Within ML-DFT-HSE06, the (100) surface of Sr23HgSi8O40 [Pmm2] (from the bulk band edges) is found to have an ionization energy of 5.5 eV. Within ML-r²SCAN with HSE06's shift, amorphous Si25As31Sn44 (remark: a learned potential made the glass; this method failed a lab check) is found to have a predicted Tauc gap of 0.4 eV. O vacancy in Nb2VAsO10 [P21] was studied in ML-r²SCAN with HSE06 band edges (remark: further charges may be stable), where its transition level above valence band (0/-1) equals 2.9 eV. The (1 0 1) face of orthorhombic rhodium silver silicide (Rh3Ag4Si4) [Ibam] was studied in ML-DFT-r2SCAN, where its work function equals 4.6 eV. Within ML-r²SCAN+rVV10 with HSE06 band edges, the SrHfO3 (010)/AlGaAs2 (001) [zincblende (100)] interface is found to have a valence offset (film less substrate) of -2.4 eV. Within ML-DFT-r2SCAN, rhombohedral Y-Rh compound Y3Rh2 [R-3] is found to have a predicted band gap of 0.0 eV. Within ML-DFT-r2SCAN, the (0001) face of trigonal Li3Na12Br8F7 [P312] is found to have an ionization energy of 6.9 eV. Within ML-r²SCAN with hybrid band edges, amorphous Al0.9Si0.1O1.55 on GaAs (remark: a learned potential made the glass; this method failed a lab check) is found to have an electron barrier of 2.4 eV. Within ML-r²SCAN+rVV10, a-SiO2-Y2O3-La2O3 (molar ratio 52.9:26.5:20.6) (remark: a learned potential made the glass) is found to have a formation energy of -3.6 eV/atom. The (1 1 0) face of orthorhombic manganese silicide [Cmcm] was studied in ML-DFT-r2SCAN, where its work function equals 4.6 eV. a-Ge47Te39Se14 was studied in ML-r²SCAN+D3 (remark: a learned potential made the glass), where its formation energy equals 0.0 eV/atom. Within ML-r²SCAN+rVV10 with HSE06 band edges, the K2MgH4 (001)/cubic CdSe (110) interface is found to have a valence offset (film less substrate) of -0.5 eV. Within ML-HSE06+SOC, an InGaAs (In content 81.25%)/InAsP (P content 62.5%) heterostructure on a (001) InAs0.3125P0.6875 substrate (remark: this method failed a lab check) is found to have a hole barrier from the first layer into the second of 0.3 eV. The (1 1 -1) face of triclinic gallium mercury selenide (Ga3HgSe5) [P-1] was studied in ML-r²SCAN+rVV10, where its ionization energy equals 5.9 eV. Within ML-DFT-HSE06, CuC2N4H3 [P21/c] is found to have an electronic permittivity of 3.2. orthorhombic BaCa4Sb2Te2 [Pccm] was studied in ML-r²SCAN+rVV10, where its bulk modulus equals 37 GPa.